Hf₄Te₅ (P6₃/mmc) by ML-rev-vdW-DF2 => predicted electronic band gap 0.00 eV